Compound, Space group, Case, Theory, Ionization potential [eV]
Ta3AmO9(10-2) surface, P2_1/m, from the bulk band edges, ML-DFT (r2SCAN), 6.5